Surrogate-model predictions

Within estimated r2SCAN+rVV10, Pm-3m MgAg(110) on Pnma BaBr2(001) (remark: this method failed a lab check: work of separation) is found to have an ideal work of separation (W_sep) of 0.42 J m-2.
Within estimated r2SCAN+rVV10, Fm-3m Co(111) with a P-3m1 Co₂AlSi₂(0001) overlayer is found to have an ideal work of separation (W_sep) of 3.78 J m-2.
Within estimated r2SCAN+rVV10, I4/mmm Pa(110) with a Pnma NiGe(101) overlayer is found to have an ideal work of separation (W_sep) of 3.62 J m-2.
Within estimated r2SCAN+rVV10, Bi(0001) on top of IrO₂(100) (remark: this method has passed no lab check, and failed one on pairs that react) is found to have a separation work of 1.3 J m-2.
Within estimated r2SCAN+rVV10, Fm-3m Ag(100) on I4/mcm Ba3TiS5(001) (remark: this method failed a lab check: work of separation) is found to have an ideal work of separation (W_sep) of 0.86 J m-2.
Im-3m V(110) on I4/mmm TiH2(101) was studied in estimated r2SCAN+rVV10, where its ideal work of separation (W_sep) equals 3.73 J m-2.
I-42m V3S(100) on P4/nmm PrOCl(001) was studied in estimated r2SCAN+rVV10 (remark: this method failed a lab check: work of separation), where its ideal work of separation (W_sep) equals 0.82 J m-2.
Within estimated r2SCAN+rVV10, P4₂/mnm MgF₂(100) with a P4/nmm PbClF(001) overlayer is found to have an ideal work of separation (W_sep) of 0.23 J m-2.
Within estimated r2SCAN+rVV10, Pca2₁ PtGeSe(010) with a F-43m TiPtGe(100) overlayer is found to have an ideal work of separation (W_sep) of 2.1 J m-2.
Within estimated r2SCAN+rVV10, P6₃/mcm Ti₅Si₃(0001) with a Pm-3m MgPd(111) overlayer is found to have an ideal work of separation (W_sep) of 3.92 J m-2.
Fm-3m Rh(110) on Pm-3m PbTiO3(100) was studied in estimated r2SCAN+rVV10 (remark: this method failed a lab check: work of separation), where its ideal work of separation (W_sep) equals 2.02 J m-2.
Within estimated r2SCAN+rVV10, Sb(0001) on NbSi2(0001) (C40 structure) (remark: this method has passed no lab check, and failed one on pairs that react) is found to have a separation work of 1.22 J m-2.
R-3m KPrO₂(10-14) with a Fd-3m CoAl₂O₄(110) overlayer was studied in estimated r2SCAN+rVV10, where its ideal work of separation (W_sep) equals 1.16 J m-2.
Within estimated r2SCAN+rVV10, Na(110) on top of Pd-terminated PdCoO₂(0001) (remark: this method has passed no lab check, and failed one on pairs that react) is found to have a separation work of 1.87 J m-2.
Pca2₁ ZrO₂(100) with a R-3m CuAlO₂(01-12) overlayer was studied in estimated r2SCAN+rVV10, where its ideal work of separation (W_sep) equals 1.05 J m-2.
Within estimated r2SCAN+rVV10, F-43m GaAs(111)A with a Fm-3m Ir₂P(111) overlayer (remark: this method failed a lab check: work of separation) is found to have an ideal work of separation (W_sep) of 2.34 J m-2.
I4/mcm Hf₂Si(211) with a P6/mmm YbSi₂(11-20) overlayer was studied in estimated r2SCAN+rVV10, where its ideal work of separation (W_sep) equals 2.66 J m-2.
Within estimated r2SCAN+rVV10, P6₃/mmc Sc₂O₂S(0001) with a Pm-3m TmIn₃(111) overlayer (remark: this method failed a lab check: work of separation) is found to have an ideal work of separation (W_sep) of 0.74 J m-2.
Within estimated r2SCAN+rVV10, Pnma CaSnO₃(010) with a Pnma Cr₃C₂(001) overlayer (remark: this method failed a lab check: work of separation) is found to have an ideal work of separation (W_sep) of 3 J m-2.
I4/mcm Ba₃SiO₅(110) with a Cmc2₁ Bi₂SiO₅(100) overlayer was studied in estimated r2SCAN+rVV10, where its ideal work of separation (W_sep) equals 1.78 J m-2.
P6/mmm TiB2(10-11) on P63/mmc ScTe(10-10) was studied in estimated r2SCAN+rVV10, where its ideal work of separation (W_sep) equals 1.27 J m-2.
Within estimated r2SCAN+rVV10, I4/mmm Mn₂Au(103) with a Fm-3m NbC(100) overlayer is found to have an ideal work of separation (W_sep) of 2.46 J m-2.
P6₃/mmc Ho(0001) with a Pm-3m YbIn(110) overlayer was studied in estimated r2SCAN+rVV10, where its ideal work of separation (W_sep) equals 2.15 J m-2.
Within estimated r2SCAN+rVV10, I4₁/amd ScPO₄(100) with a P4₂/nmc Nb₄O₅(201) overlayer (remark: this method failed a lab check: work of separation) is found to have an ideal work of separation (W_sep) of 1.52 J m-2.
Within estimated r2SCAN+rVV10, Au(111) on top of Ga-terminated Ti₂GaC(0001) (remark: this method has passed no lab check, and failed one on pairs that react) is found to have a separation work of 2.59 J m-2.
P6₃/m PrBr₃(10-11) with a Fm-3m Co₂FeGa(100) overlayer was studied in estimated r2SCAN+rVV10 (remark: this method failed a lab check: work of separation), where its ideal work of separation (W_sep) equals 0.79 J m-2.
P6₃/mmc Cr₂AlC(0001) with an Im-3m Nb(110) overlayer was studied in estimated r2SCAN+rVV10, where its ideal work of separation (W_sep) equals 5 J m-2.
Within estimated r2SCAN+rVV10, NiAl(110) on top of HfSi(210) (remark: this method has passed no lab check, and failed one on pairs that react) is found to have a separation work of 2.89 J m-2.
R-3m NaHF₂(11-20) with a P6₃/mmc NbSe₂(0001) overlayer was studied in estimated r2SCAN+rVV10 (remark: this method failed a lab check: work of separation), where its ideal work of separation (W_sep) equals 0.25 J m-2.
Fm-3m Pt(111) with a P-62m Pd₂Ge(11-21) overlayer was studied in estimated r2SCAN+rVV10, where its ideal work of separation (W_sep) equals 3.48 J m-2.
Within estimated r2SCAN+rVV10, P6₃/mmc Zr(10-11) with a Pm-3m LaMg(111) overlayer is found to have an ideal work of separation (W_sep) of 2.17 J m-2.
Within estimated r2SCAN+rVV10, Cmc2₁ Sr₂Nb₂O₇(010) with a Fm-3m Rb₂TeCl₆(110) overlayer is found to have an ideal work of separation (W_sep) of 0.21 J m-2.